Estimated by a model fitted to DFT

monoclinic HfO<sub>2</sub> (P2<sub>1</sub>/c), F at an interstitial site next to Li at an interstitial site | ML-DFT-HSE06 | pairing energy (positive = bound) for (F<sub>i</sub>–Li<sub>i</sub>)<sup>2-</sup> formed from F<sub>i</sub><sup>-</sup> + Li<sub>i</sub><sup>-</sup> 0.16 eV
AlN, As-for-N substitution next to a Ga-for-Al substitution | ML-DFT-HSE06 (remark: shallow levels aren't counted) | E(+/0) - E<sub>VBM</sub> 1.3 eV
3C-SiC (F-43m), vacancy of Si next to interstitial Cl | estimated DFT-HSE06 (remark: shallow levels aren't counted) | acceptor ionization energy (0/-) 1.93 eV
ZrO2 (P42/nmc), vanadium migration by the interstitial mechanism, tetragonal, charge +1 | ML-DFT-r2SCAN | migration barrier 2.27 eV
ordered Hf<sub>0.5</sub>Zr<sub>0.5</sub>O<sub>2</sub> (Pc), Al-for-Hf substitution next to a Si-for-Zr substitution, modeled as an ordered alloy | ML-DFT-HSE06 (remark: shallow levels aren't counted) | E(2+/+) - E<sub>VBM</sub> 0.63 eV
alpha-Al2O3 (R-3c), Ge on Al's site next to interstitial Ni | ML-estimated DFT-HSE06 | pairing energy (positive = bound) for (Ge<sub>Al</sub>–Ni<sub>i</sub>)<sup>3-</sup> formed from Ge<sub>Al</sub><sup>3-</sup> + Ni<sub>i</sub><sup>0</sup> 1.62 eV
bixbyite In<sub>2</sub>O<sub>3</sub> (Ia-3), P-for-O substitution next to an In vacancy | ML-DFT-HSE06 | pairing energy (positive = bound) for (P<sub>O</sub>–V<sub>In</sub>)<sup>0</sup> formed from P<sub>O</sub><sup>0</sup> + V<sub>In</sub><sup>0</sup> 5.34 eV
A-type La<sub>2</sub>O<sub>3</sub>, W-for-La substitution next to Mn at an interstitial site | surrogate DFT-HSE06 | pairing energy (positive = bound) for (W<sub>La</sub>–Mn<sub>i</sub>)<sup>4-</sup> formed from W<sub>La</sub><sup>3-</sup> + Mn<sub>i</sub><sup>-</sup> 1.21 eV
beta-Ga<sub>2</sub>O<sub>3</sub>, Sb-for-Ga substitution next to a Si-for-Ga substitution | estimated DFT-HSE06 | pairing energy (positive = bound) for neutral pair from neutral constituents 0.13 eV
β-Si<sub>3</sub>N<sub>4</sub>, Li-for-Si substitution next to Be at an interstitial site | surrogate DFT-HSE06 (remark: shallow levels aren't counted) | E<sub>CBM</sub> - E(-/2-) 0.57 eV
2H-WSe<sub>2</sub>, Cl-for-Se substitution next to a Sc-for-W substitution | surrogate DFT-HSE06 | pairing energy (positive = bound) for neutral pair from neutral constituents 2.23 eV
zinc-blende ZnS, C-for-S substitution next to a Sc-for-Zn substitution | surrogate DFT-HSE06 (remark: shallow levels aren't counted) | E(+/0) - E<sub>VBM</sub> 0.51 eV
bulk 2H-MoS<sub>2</sub> (P6<sub>3</sub>/mmc), diffusion of interstitial Ga, 3+ charge state | ML-estimated DFT-r2SCAN | migration barrier 1.13 eV
Si, substitutional Au dopant next to a substitutional Zn dopant | estimated DFT-HSE06 (remark: shallow levels aren't counted) | E(+/0) - E<sub>VBM</sub> 0.14 eV
GaAs (F-43m), Nb migration by the vacancy mechanism, zinc-blende, on Ga's site, paired with a vacancy of Ga, charge -1 | surrogate DFT-HSE06 | migration barrier 2.08 eV
ZnGaInO<sub>4</sub> (P2/m), Sn-for-Ga substitution next to a Ti-for-In substitution, modeled as an ordered alloy | ML-estimated DFT-HSE06 | pairing energy (positive = bound) for Fermi energy at the valence band edge -0.23 eV
cubic Y<sub>2</sub>O<sub>3</sub> (Ia-3), Fe-for-Y substitution next to a W-for-Y substitution | ML-predicted DFT-HSE06 (remark: shallow levels aren't counted) | E(3+/2+) - E<sub>VBM</sub> 2.05 eV
low quartz (SiO<sub>2</sub>), F-for-O substitution next to a Na-for-Si substitution | estimated DFT-HSE06 | pairing energy (positive = bound) for (F<sub>O</sub>–Na<sub>Si</sub>)<sup>0</sup> formed from F<sub>O</sub><sup>+</sup> + Na<sub>Si</sub><sup>-</sup> 3.58 eV
ceria (CeO<sub>2</sub>), Be-for-Ce substitution next to an O vacancy | ML-estimated DFT-HSE06 (remark: shallow levels aren't counted) | acceptor ionization energy (0/-) 3.15 eV
antiferrodistortive TiSrO<sub>3</sub>, P-for-O substitution next to an Y-for-Sr substitution | surrogate DFT-HSE06 | pairing energy (positive = bound) for (P<sub>O</sub>–Y<sub>Sr</sub>)<sup>4+</sup> formed from P<sub>O</sub><sup>3+</sup> + Y<sub>Sr</sub><sup>+</sup> 0.1 eV
Sc2O3 (Ia-3), F migration by the interstitial mechanism, bixbyite, charge +1 | ML-DFT-r2SCAN | migration barrier 2.31 eV
zinc-blende Si<sub>0.5</sub>Ge<sub>0.5</sub>, Bi-for-Si substitution next to vanadium at an interstitial site, modeled as an ordered alloy | estimated DFT-HSE06 (remark: shallow levels aren't counted) | E<sub>CBM</sub> - E(0/-) 0.08 eV